The tabulated ML-estimated average atomic volume of KDy(WO4)2 is 13.1 Å³ per atom.

The tabulated ML-estimated average atomic volume of Yb₂Te₃ is 32 Å³ per atom.

The tabulated ML-estimated average atomic volume of Li2PB3S8 is 18.7 Å³ per atom.

The tabulated ML-estimated average atomic volume of Sr₂CaSi₂O₇ is 14.2 Å³ per atom.